At the ML-r2SCAN+rVV10 level, the (112) surface plane of HfGeO4 (hafnium germanate) in I-4 shows a surface energy γ of 1.14 J/m2.

At the ML-r²SCAN level, the a-SiO2/a-HfO2 heterostructure with a ternary oxide interlayer of 50 cation% Gd and 50 cation% W at a cation sheet density of 3.6×10¹⁴ cm⁻² (remark: a learned potential made the glass; this method failed a lab check; the HfO2 is largely crystalline) shows a change in threshold voltage of -0.251 V.